A fitted model's guesses for known or invented materials (not calculations):

formula, space group, functional, effective mass of electrons [mₑ]
Cd3Cr9S16 (cadmium chromium sulfide), "P-4m2, No. 115", ML-DFT-r2SCAN, 0.8
CsCuF3 (cesium copper fluoride), "P2_1/c, No. 14", ML-DFT-r2SCAN, 11
InTiRaBaS5, "Cmc2_1, No. 36", ML-DFT-r2SCAN, 3
C2K8AgClI2O4, "P2_1/c, No. 14", ML-r2SCAN+rVV10, 0.9
CdInF5 (cadmium indium fluoride), "C2/c, No. 15", ML-DFT-r2SCAN, 0.5
Au2S3O10, "Cmc2_1, No. 36", "ML-r2SCAN+rVV10, without spin-orbit coupling, over all directions", 1.1
Tl4UO11C3, "C2/c, No. 15", ML-DFT-r2SCAN, 35
Ge13H7Cl2N2O2, "P-1, No. 2", ML-r2SCAN+rVV10, 1.0